ML-r²SCAN gives GdRh3As2 (C2/m) an estimated bandgap energy of 0.00 eV.
ML-r²SCAN predicts that BaAu3Ga2 (Cmcm) has a K0 of 75 GPa.
ML-r²SCAN gives InGaAs2 (001) contacted by MoNi4 an interfacial energy of 0.75 J m⁻².
ML-r²SCAN predicts that Ba2SrMgAl2F14 (P21/m) (at 300 K) has an isotopically pure lattice thermal conductivity of 1.33 W/m·K.
ML-r²SCAN gives the largely disordered TaBe–alumina interface (remark: a learned potential made the glass) an unrelaxed W_sep of 3.57 J m⁻².
ML-r2SCAN+rVV10 predicts that Ir(111) on Al-ended Ti2AlN(0001) (211 MAX structure) (remark: this method failed a lab check) has a work of separation of 5.01 J m⁻².
ML-r2SCAN+rVV10 predicts that orthorhombic Pb5Ca (Immm) has a K0 of 44.6 GPa.
ML-r2SCAN with HSE06's shift predicts that amorphous Sn57Ni43 oxide (remark: a learned potential made the glass; this method failed a lab check) has an estimated optical band gap (Tauc) of 2.43 eV.
ML-r²SCAN gives the (111) surface of cubic AlInRh2 (Fm-3m) a surface formation energy of 1.71 J m⁻².
ML-HSE06 on a learned potential's paths predicts that Mg migration by the vacancy mechanism in MgSe (F-43m) (charge: 2, path: the easiest) has a barrier height for migration of 0.77 eV.
ML-r2SCAN+rVV10 predicts that the (110) surface of Sc2Ge2O7 (C2/m) has a VBM depth below vacuum of 7.70 eV.
ML-r2SCAN+rVV10 with HSE06 band edges predicts that the trigonal silicon nitride (10-10)/cubic sodium chloride (100) interface, lattice match 2 has a valence band step from the substrate to the film of 1.44 eV.